Estimated by a model fitted to DFT

estimated HSE06 run on monoclinic HfO2 in P21/c, Na-Sc pair (Na_Hf–Sc_Hf) finished: E_bind (positive means attraction) for neutral pair from neutral constituents = 0.9 eV